{"compound": "Mg3C2", "space_group": "Immm", "method": "ML-r2SCAN+rVV10", "estimated bandgap energy [eV]": 0.0}
{"compound": "Er2Ti2Te", "space_group": "P-6m2", "method": "ML-r²SCAN", "heat of formation [eV atom⁻¹]": -0.5}
{"compound": "chromium aluminum carbide (0001) (P63/mmc) on top of aluminum nitride (0001)A (P63mc), lattice match 2", "method": "ML-r2SCAN+rVV10 with HSE06 band edges", "remark": "this method failed a lab check", "n-type barrier height [eV]": 2.8}
{"compound": "InAs0.9375Sb0.0625/In0.3125Al0.375Ga0.3125Sb on InAs(001)", "method": "ML-HSE06 + SOC", "remark": "this method failed a lab check", "conduction band discontinuity ΔEc (positive if higher in In0.3125Al0.375Ga0.3125Sb) [eV]": 1.2}
{"compound": "Ba9BeGeSb3N5", "space_group": "P21", "method": "ML-r2SCAN+rVV10", "heat of formation [eV atom⁻¹]": -1.1}
{"compound": "Ta3Y3Sr2Ba4O18", "space_group": "P1", "system": "(11-4) facet", "method": "ML-r²SCAN", "surface formation energy [J/m2]": 1.3}
{"compound": "ordered LaAs0.125P0.875", "space_group": "Fm-3m", "system": "(100) facet", "method": "ML-r²SCAN", "surface formation energy [J/m2]": 0.6}
{"compound": "In0.875Al0.125As0.25P0.75/InP on InP(110)", "method": "ML-HSE06 + SOC", "remark": "this method failed a lab check", "valence band discontinuity ΔEv (positive if higher in In0.875Al0.125As0.25P0.75) [eV]": 0.1}
{"compound": "a-Si62B29Ge9", "method": "ML-r²SCAN", "remark": "a learned potential made the glass", "ρ [g/cc]": 4.2}
{"compound": "ZnSSe (93.75% Se)/InGaP (87.5% In) heterojunction, coherently strained to (110)-oriented AlAs0.875Sb0.125", "method": "ML-HSE06 + SOC", "remark": "this method failed a lab check", "conduction band discontinuity ΔEc (positive if higher in In0.875Ga0.125P) [eV]": -0.1}
{"compound": "PbHf2C MAX phase", "method": "ML-r2SCAN, quasi-harmonic to first order", "mean linear thermal expansion coefficient at 300 K from r2SCAN [ppm/K]": 8}
{"compound": "Ni2Ru5La3", "space_group": "P4/mbm", "method": "ML-r²SCAN", "estimated bandgap energy [eV]": 0.0}
{"compound": "Sr7Co14Ir6", "space_group": "P3m1", "method": "ML-r2SCAN, quasi-harmonic to first order", "mean linear thermal expansion coefficient at 300 K from r2SCAN [ppm/K]": 11}
{"compound": "MnZn2SO6", "space_group": "C2/c", "system": "at 300 K", "method": "ML-r2SCAN+U", "isotopically pure κph [W/(m K)]": 6}
{"compound": "PtAu", "space_group": "I41md", "system": "(110) surface", "method": "ML-r²SCAN", "surface formation energy [J/m2]": 1.3}
{"compound": "a-Ge28Se54Po18", "method": "ML-r2SCAN+D3", "remark": "a learned potential made the glass", "estimated band gap excluding tail states [eV]": 1.4}
{"compound": "MnV3Ge2", "space_group": "Fm-3m", "method": "ML-r²SCAN", "heat of formation [eV atom⁻¹]": -0.3}
{"compound": "monolayer ZrSe2 on PtTe", "method": "ML-r2SCAN+rVV10", "ideal work of separation (unrelaxed) [J/m2]": 0.3}
{"compound": "Ga3CdAs3Te", "space_group": "P63mc", "system": "V_As", "method": "ML-DD-RSH-CAM", "remark": "further charges may be stable", "(+1/0) defect level above the top of the valence band [eV]": 0.7}
{"compound": "V2PS2", "space_group": "R-3m", "method": "ML-r²SCAN", "K0 [GPa]": 37}
{"compound": "amorphous 38.6In2O3–21.9Ga2O3–14.9La2O3–24.6SnO2 (mol%)", "method": "ML-r2SCAN+rVV10", "remark": "a learned potential made the glass", "ρ [g/cc]": 6.4}
{"compound": "Ni2VTaB2", "space_group": "Pmn21", "method": "ML-r²SCAN", "K0 [GPa]": 281}
{"compound": "ScAcSe3", "space_group": "Pnma", "method": "ML-r²SCAN", "directionally averaged lattice thermal conductivity κl at 300 K for a monoisotopic composition (Peierls–Boltzmann equation, r2SCAN) [W/(m K)]": 1.6}
{"compound": "TaMg2N3", "space_group": "C2/c", "system": "(221) facet, from the bulk band edges", "method": "ML-r²SCAN", "valence band maximum below the vacuum level [eV]": 4.7}
{"compound": "film of Pt3In on zinc telluride (110)", "method": "ML-r2SCAN with HSE06 band edges", "remark": "this method failed a lab check", "n-type barrier height [eV]": 1.2}
{"compound": "DyTa2Sn14", "space_group": "F-43m", "method": "ML-r²SCAN", "room-temperature resistivity [micro-ohm cm]": 147}
{"compound": "AgTaO3/PbZr0.25Ge0.75O3 on Ba0.5Pb0.5TiO3(001)", "method": "an ML model of a dielectric-dependent hybrid + SOC", "remark": "this method failed a lab check", "conduction band discontinuity ΔEc (positive if higher in PbZr0.25Ge0.75O3) [eV]": 0.1}
{"compound": "CrAs2Se4", "space_group": "P-3m1", "system": "(0001) facet", "method": "ML-r2SCAN+rVV10", "WF [eV]": 5.0}
{"compound": "Pd3Hf2P3", "space_group": "Pnma", "system": "(100) facet", "method": "ML-GGA-PBEsol", "surface formation energy [J/m2]": 1.4}
{"compound": "FeSr4AsO8", "space_group": "P-1", "method": "ML-r2SCAN+U", "hole effective mass [mₑ]": 5}
{"compound": "Rb6Zn3Cr2Ge3S15", "space_group": "P21", "system": "Rb on Zn's site, in the growth that favours it most", "method": "ML-r2SCAN with HSE06 band edges", "remark": "further charges may be stable", "formation energy ΔEf with the Fermi level at the center of the bandgap [eV]": 1.8}
{"compound": "PuNiF6", "space_group": "R-3", "method": "ML-HSE06", "estimated bandgap energy [eV]": 3.4}